Surrogate-model predictions

1. ZrTe(101̄1) on CaPtF₆(011̄2): estimated r²SCAN+rVV10 (remark: this method failed a lab check: work of separation) ideal work of separation (W_sep) 4.76 J m⁻²
2. P-3m1 Ta2C(0001) on F-43m BP(111)B: estimated r²SCAN+rVV10 (remark: this method failed a lab check: work of separation) ideal work of separation (W_sep) 3.86 J m⁻²